Estimates, from a fitted model

Columns: ML-estimated hardness [GPa]; ML-estimated bulk modulus [gigapascals]; ML-estimated Debye temperature [K]; ML-estimated volume per atom [Å^3]
Ta2SnC, 4.41 205 300 15.37
BeSn6 [P63/mmc, #194], 1.42 53 200 24.9
Ti3AgC [Pm-3m, #221], 7.4 157 460 14.68
RhC4, 21.8 191 630 9.41
Ce0.94Gd0.06, 0.334 22.1 140 33.2
La3Y5O12, 7.6 138 430 15.74
InGa2S4 [P4/nnc, #126], 2.96 34.6 250 23.3
In2CoSe4 [I-4], 2.29 36.8 200 26.3